Neural-network predictions for possibly hypothetical materials.

According to ML-DFT-r2SCAN, SrMg8Ga4 (No. 139) has a reflectivity (450 nm) of 75.3 %.